crystal & space group & case & method & remark & result \\
\hline
AsCd$_{2}$Cl$_{2}$ & No. 14 & - & ML-r²SCAN+rVV10 & - & second-order elastic constant C$_{12}$ 32 GPa \\
FeO$_{3}$Po & No. 161 & - & ML-r²SCAN & - & max. atomic moment 3.6 μB \\
As$_{2}$Cu$_{3}$Y$_{3}$ & No. 47 & - & ML-r²SCAN & - & intensity reflection coefficient at 650 nm 42 % \\
Cu$_{2}$NiO$_{8}$Sn$_{3}$ & No. 212 & - & ML-r²SCAN+U & - & valence band DOS mass 18 m_0 \\
CaTl2Co2HgS5 & P-1 & - & ML-r²SCAN & - & Young modulus 34 GPa \\
K2NiSnSe4 & I4/mcm & - & ML-HSE06 & - & predicted band-gap energy (incl. SOC) 2.2 eV \\
Ag$_{2}$Ge$_{3}$Li$_{4}$O$_{6}$S$_{3}$ & No. 2 & temperature: 300 K & ML-r²SCAN+rVV10 & - & anharmonic phonon linewidth as a percentage of phonon frequency (weighted by heat capacity) 5.1 \\
R-3m SnSb$_{2}$Te$_{4}$ (0001) contacted by Cmcm ScSi (010) & - & - & ML-r²SCAN+rVV10 with HSE06 band edges & this method failed a lab check & Schottky barrier to the valence band 0.5 eV \\
Mg2Au6Zn & P-3m1 & - & ML-r²SCAN & - & lowest plasmon frequency 10 eV \\
Hf5Mn4VCr5Mo4 & P4/mmm & - & ML-r²SCAN & - & position of the reflectivity dip 480 nm \\
N-terminated TaN (11−21) (ε-TaN type) covered by K (110) & - & - & ML-r²SCAN+rVV10 & this method failed a lab check & Young–Dupré contact angle 0 degrees \\
BaO$_{9}$Sn$_{3}$Sr$_{2}$ & No. 5 & - & ML-r²SCAN shifted to the HSE06 gap & - & Abbe value 28 \\